Estimates for ideal, clean interfaces

Within surrogate r2SCAN+rVV10, Im-3m Na(100) on Pm-3m TiRu(110) is found to have a W_sep of 1.33 J/m².

niobium monoboride (010) on a tin selenide (010) (Cmcm) substrate was studied in surrogate r2SCAN+rVV10 (remark: this method failed a lab check: work of separation), where its W_sep equals 2.39 J/m².